# Neural-network predictions for possibly hypothetical materials (not calculations)

[ML-r²SCAN+rVV10 with HSE06 band edges] Te2SO7 [Pmn2_1, no. 31], In replacing Te (remark: further charges may be stable): (0/−) acceptor level above the valence band = 1.46 eV
[ML-DFT (PBEsol)] LuNi2P2 [I4/mmm]: electron-phonon resistivity at 300 K = 15.9 micro-ohm cm